Machine-learning estimates, not calculations

* film of Ta2O5(110) on LuN(100): ML-r2SCAN+rVV10 separation work 1.37 J m⁻²
* film of KLuS2(10-14) on LiI(110): ML-r2SCAN+rVV10 separation work 0.4 J m⁻²
* film of NbAs(001) on YPt2(100): ML-r2SCAN+rVV10 separation work 3.63 J m⁻²
* Pt(001) on SiO2(100) (rutile structure): ML-r2SCAN+rVV10 (remark: this method failed a lab check: a work of adhesion's change between two substrates) ideal work of separation (W_sep) 0.37 J m⁻²